Surrogate-model predictions for materials that may not exist

Formula  Functional  Remark  E_c(second layer) - E_c(first layer) [eV]
β-Al0.75Ga1.25O3/β-AlIn0.5Ga0.5O3 on β-Al0.5Ga1.5O3(−201)  an ML model of a dielectric-dependent hybrid + SOC  this method failed a lab check  -0.37
La0.5Bi0.5ScO3/SrTiO3 interface, strained to NdScO3 (001)  an ML model of a dielectric-dependent hybrid + SOC  this method failed a lab check  -0.93
SrTiO3/LaAl0.5Y0.5O3 on Ba0.5Pb0.5Ti0.25Ge0.75O3(001)  an ML model of a dielectric-dependent hybrid + SOC  this method failed a lab check  3.03
SrZrO3/Ba0.5Ca0.5HfO3 interface, strained to PbZr0.75Ti0.25O3 (001)  an ML model of a dielectric-dependent hybrid + SOC  this method failed a lab check  0.10
β-Al0.25In0.25Ga1.5O3/β-Al1.5In0.25Ga0.25O3 interface, strained to β-Al1.25Ga0.75O3 (−201)  an ML model of a dielectric-dependent hybrid + SOC  this method failed a lab check  0.94
NaNbO3/PbHf0.5Ti0.5O3 interface, strained to KTaO3 (001)  an ML model of a dielectric-dependent hybrid + SOC  this method failed a lab check  0.85
BiScO3/CaSnO3 interface, strained to La0.5Bi0.5GaO3 (001)  an ML model of a dielectric-dependent hybrid + SOC  this method failed a lab check  -0.02
PbHf0.5Ti0.5O3/SrTi0.25Ge0.75O3 interface, strained to PbHf0.5Ti0.5O3 (001)  an ML model of a dielectric-dependent hybrid + SOC  this method failed a lab check  -0.34